Estimates, from a fitted model

Thanks — so K₂PdBr₆ (potassium hexabromopalladate(IV)) has an ML-estimated second-order elastic constant C12 of 12.8 GPa, right?